Values estimated by a neural network for possibly hypothetical materials:

formula & symmetry & method & remark & result \\
\hline
Sr$_7$Cu$_8$MgO$_{16}$ & Pnma & ML-PBEsol+U & without LO-TO splitting & highest-frequency Γ mode without LO–TO splitting 637 1/cm \\
Zr$_3$Co$_8$In & Cm & ML-DFT (r2SCAN) & - & incompressibility 153 GPa \\